# Learned estimates of DFT results for materials that may not exist

We ran ML-r2SCAN+rVV10 with HSE06 band edges on monolayer GeSe on a Cu$_3$Au(111) electrode (remark: this method failed a lab check) and found that its n-type Schottky barrier height is 1.0 eV.

When monolayer SnO on NiTe2 is calculated with ML-r2SCAN+rVV10 with HSE06 band edges (remark: this method failed a lab check), the n-type Schottky barrier height is 2.1 eV.

When monolayer HfS$_2$ on a NiAl(110) electrode is calculated with ML-r2SCAN+rVV10 with HSE06 band edges (remark: this method failed a lab check), the n-type Schottky barrier height is 0.3 eV.

We ran ML-r2SCAN+rVV10 with HSE06 band edges on monolayer ZrS$_3$ on a Cu(100) electrode (remark: this method failed a lab check) and found that its n-type Schottky barrier height is 0.2 eV.

We ran ML-r2SCAN+rVV10 with HSE06 band edges on monolayer PtTe2 on Rh(100) (remark: this method failed a lab check) and found that its n-type Schottky barrier height is 1.0 eV.

We ran ML-r2SCAN+rVV10 with HSE06 band edges on monolayer PdSe$_2$ on a CuZn(110) electrode (remark: this method failed a lab check) and found that its n-type Schottky barrier height is 0.9 eV.

We ran ML-r2SCAN+rVV10 with HSE06 band edges on monolayer SnS$_2$ on a Tl(10$\bar{1}$0) electrode (remark: this method failed a lab check) and found that its n-type Schottky barrier height is 0.2 eV.

When monolayer WSe$_2$ on a NbC(100) electrode is calculated with ML-r2SCAN+rVV10 with HSE06 band edges (remark: this method failed a lab check), the n-type Schottky barrier height is 0.4 eV.

We ran ML-r2SCAN+rVV10 with HSE06 band edges on monolayer Bi$_2$Se$_3$ on a Pd(100) electrode (remark: this method failed a lab check) and found that its n-type Schottky barrier height is -0.5 eV.

When monolayer phosphorene on a ZrSiS electrode is calculated with ML-r2SCAN+rVV10 with HSE06 band edges (remark: this method failed a lab check), the n-type Schottky barrier height is 0.8 eV.

We ran ML-r2SCAN+rVV10 with HSE06 band edges on monolayer SnO on an As(0001) electrode (remark: this method failed a lab check) and found that its n-type Schottky barrier height is 2.0 eV.

When monolayer PbI$_2$ on a Pb(100) electrode is calculated with ML-r2SCAN+rVV10 with HSE06 band edges (remark: this method failed a lab check), the n-type Schottky barrier height is -0.2 eV.

When monolayer SnS on Tl(0001) is calculated with ML-r2SCAN+rVV10 with HSE06 band edges (remark: this method failed a lab check), the n-type Schottky barrier height is 0.6 eV.

When monolayer BiOCl on a NbS$_2$ electrode is calculated with ML-r2SCAN+rVV10 with HSE06 band edges (remark: this method failed a lab check), the n-type Schottky barrier height is 1.6 eV.

When monolayer PbI$_2$ on a Co(10$\bar{1}$0) electrode is calculated with ML-r2SCAN+rVV10 with HSE06 band edges (remark: this method failed a lab check), the n-type Schottky barrier height is -0.1 eV.

We ran ML-r2SCAN+rVV10 with HSE06 band edges on monolayer SnO on an Al(110) electrode (remark: this method failed a lab check) and found that its n-type Schottky barrier height is 1.6 eV.

We ran ML-r2SCAN+rVV10 with HSE06 band edges on monolayer ZrSe2 on Ni(110) (remark: this method failed a lab check) and found that its n-type Schottky barrier height is 0.3 eV.

We ran ML-r2SCAN+rVV10 with HSE06 band edges on monolayer MoSi2N4 on Ir(100) (remark: this method failed a lab check) and found that its n-type Schottky barrier height is 1.3 eV.

When monolayer SnSe$_2$ on a 1T-TaS$_2$ electrode is calculated with ML-r2SCAN+rVV10 with HSE06 band edges (remark: this method failed a lab check), the n-type Schottky barrier height is 0.3 eV.

When monolayer α-In$_2$Se$_3$ (tetrahedral In down) on an IrO$_2$(110) electrode is calculated with ML-r2SCAN+rVV10 with HSE06 band edges (remark: this method failed a lab check), the n-type Schottky barrier height is 0.7 eV.

When monolayer MoSSe (S side down) on a Pb(100) electrode is calculated with ML-r2SCAN+rVV10 with HSE06 band edges (remark: this method failed a lab check), the n-type Schottky barrier height is 0.3 eV.

When monolayer PtS$_2$ on a Ga(010) electrode is calculated with ML-r2SCAN+rVV10 with HSE06 band edges (remark: this method failed a lab check), the n-type Schottky barrier height is 1.0 eV.

We ran ML-r2SCAN+rVV10 with HSE06 band edges on monolayer ZrSe2 on Cu3Au(111) (remark: this method failed a lab check) and found that its n-type Schottky barrier height is 0.2 eV.

We ran ML-r2SCAN+rVV10 with HSE06 band edges on monolayer SnSe$_2$ on a Mo(111) electrode (remark: this method failed a lab check) and found that its n-type Schottky barrier height is 0.3 eV.